formula, space group, method, localized surface plasmon resonance quality factor −ε_1/ε_2 at 633 nm
monoclinic Zn₂CuMg₂, "C2/m, No. 12", ML-DFT (r2SCAN), 0.97
CaNi2Ge, Pmmn, ML-DFT (r2SCAN), 0.22
tetragonal PdPt₃Si₄, "P4/mmm, No. 123", ML-DFT (r2SCAN), 0.07
tetragonal AlGa₆Ag, "P4/mmm, No. 123", ML-DFT (r2SCAN), 2.17
Ca2IrZnN, P4/mmm, ML-r2SCAN+rVV10, 0.46
cubic ZnCuAuHf, "F4̄3m, No. 216", ML-DFT (r2SCAN), 0.35
Ca3IrGa3, C2/m, ML-DFT (r2SCAN), 0.20
hexagonal MnBa₂, "P6₃/mmc, No. 194", ML-DFT (r2SCAN), 0.26
MgPd5Ga, P4/mmm, ML-DFT (r2SCAN), 0.23
trigonal Ir₂Au₇, "P3̄1m, No. 162", ML-DFT (r2SCAN), 0.61
rhombohedral Pd₄LaCa₂Ba, "R3̄m, No. 166", ML-DFT (r2SCAN), 0.17
tetragonal Sn₂CuZr, "P4/nmm, No. 129", ML-DFT (r2SCAN), 0.00